Machine-learning estimates for materials that may not exist (not simulated directly):

With ML-r2SCAN with HSE06 band edges, we obtain for a molybdenum atom occupying an arsenic lattice site (Mo_As) in As1 B1 Ba3 O3 in P6₃/mmc (remark: further charges may be stable) a (+/0) defect level above the top of the valence band of 1.04 eV.
With ML-r2SCANh, we obtain for Ca1 Cu2 O6 Sr3 in Cm a predicted band gap of 2.34 eV.
Calculations on a native antimony interstitial (Sbᵢ) in ordered In₀.₅Al₀.₅Sb in I-42d with ML-HSE06 (remark: further charges may be stable) yield a (0/−) defect level above the top of the valence band of 0.81 eV.
Calculations on the (1 2 0) Nb1 Sn4 Te4 surface in I4/m with ML-r2SCAN+rVV10 yield a vacuum work function of 4.31 eV.
With ML-r2SCAN, we obtain for the (1 0 1) Rb1 S2 Sn1 Te1 Tl1 surface in Pnma an adsorption energy E_ads of O at the r2SCAN level of 1.48 eV.
Calculations on CoSi on AlGaN2(0001) with ML-r2SCAN with HSE06 band edges (remark: this method failed a lab check) yield a φBn of 1.66 eV.
With ML-r2SCAN+rVV10 with HSE06 band edges, we obtain for a native tellurium interstitial (Teᵢ) in Bi1 Sb7 Te12 in C2/m (in the growth regime where the defect forms most readily) (remark: further charges may be stable) an energy of defect formation with the Fermi level at the gap centre of 1.95 eV.
With ML-r2SCAN+rVV10, we obtain for non-crystalline BaO-Ga₂O₃ (30.7 mol% Ga₂O₃, balance BaO) (remark: a learned potential made the glass) a mass density (ρ) of 5.29 g/cm³.
Calculations on the (010) surface of LiGdW2O8 in P2/c with ML-r2SCAN+U yield an E_surf of 0.46 J/m^2.
Calculations on amorphous Si67La33 oxynitride with 48% N with ML-r2SCAN+rVV10 (remark: a learned potential made the glass) yield a Young modulus of 112 GPa.
With ML-r2SCAN+rVV10 with HSE06 band edges, we obtain for the Mg(0001)/Si₃N₄(10−10) (β-silicon nitride type) interface a φBn of 3.12 eV.
Calculations on BaPd2GaAl in P4/nmm with ML-r2SCAN yield a bulk modulus of 70 GPa.
Calculations on non-crystalline Ge₆₄S₁₈Sb₁₈ with ML-r2SCAN+rVV10 (remark: a learned potential made the glass) yield a mass density (ρ) of 4.97 g/cm³.
With ML-r2SCAN, we obtain for the (1 0 0) K₃PO₄·7H₂O surface in P2₁ an E_vac − E_VBM of 5.53 eV.
Calculations on C18H18CoN4O6 in P-1 with ML-r2SCAN+rVV10 yield a bulk modulus of 20.2 GPa.
With ML-r2SCAN+rVV10, we obtain for a dilute Ir solute in bismuth (Bi) in R-3m a solution energy referenced to the solute's elemental chemical potential of 1.92 eV.
Calculations on the InAlAs₂(110)/ZrGe₂ interface with ML-r2SCAN yield an interface energy of 0.58 J/m^2.
Calculations on non-crystalline La₂O₃/Ta₂O₅-doped TiO₂ (10.2 mol% La₂O₃ and 9.6 mol% Ta₂O₅) with ML-r2SCAN+rVV10 (remark: a learned potential made the glass) yield a Young modulus of 109 GPa.
With ML-r2SCANh, we obtain for 6H-perovskite Ba₃ZnRu₂O₉ a static dielectric constant κ of 22.0.
Calculations on the SrHfO₃/SrSnO₃ interface on a (001) GdScO₃ substrate with an ML model of a dielectric-dependent hybrid with spin–orbit coupling (remark: this method failed a lab check) yield a conduction band offset (SrSnO₃ relative to SrHfO₃) of -2.13 eV.
Calculations on P63/mmc YCuO2(11-20) on Pnma SnS(100) with ML-r2SCAN+rVV10 with HSE06 band edges yield a valence band offset (YCuO₂ relative to SnS) of -1.06 eV.
With ML-r2SCAN, we obtain for the a-ZrO₂–Re₃Fe interface (remark: a learned potential made the glass; this method failed a lab check) an effective work function (EWF) of 4.28 eV.
With ML-r2SCAN, we obtain for the (51-2) surface of BiInF4 in Cm an E_surf of 0.21 J/m^2.
Calculations on neodymium tantalate (NdTaO₄) in I-4 with ML-r2SCAN yield a static dielectric constant κ of 14.5.
Calculations on a dilute Ti solute in Ni in Pm-3n with ML-r2SCAN yield a solution energy referenced to the solute's elemental chemical potential of -1.44 eV.
With ML-r2SCAN, we obtain for O8 Pr1 Rb1 Se2 in P2₁/c an electron effective mass of 0.66 m₀.
Calculations on the PtSe₂ monolayer/V(110) interface with ML-r2SCAN+rVV10 with HSE06 band edges (remark: this method failed a lab check) yield a φBn of 1.48 eV.
With an ML model of a dielectric-dependent hybrid with spin–orbit coupling, we obtain for β-Al1.25In0.5Ga0.25O3/β-AlIn0.25Ga0.75O3 on β-In0.5Ga1.5O3(010) (remark: this method failed a lab check) a valence band offset (β-Al₁.₂₅In₀.₅Ga₀.₂₅O₃ relative to β-AlIn₀.₂₅Ga₀.₇₅O₃) of -0.09 eV.
Calculations on the (0 1 0) Ba1 N2 Sn1 surface in P2₁2₁2₁ with ML-r2SCAN yield an E_surf of 1.01 J/m^2.
With ML-r2SCAN+D3, we obtain for non-crystalline As₅Se₉₀Si₅ (remark: a learned potential made the glass) a predicted bandgap without tail states of 1.70 eV.
With ML-r2SCAN, we obtain for TiSe on 3C-SiC(001) an interface energy of 2.12 J/m^2.
Calculations on Al13 S21 Tl3 in Cm with ML-HSE06 yield an elastic shear modulus of 18.1 GPa.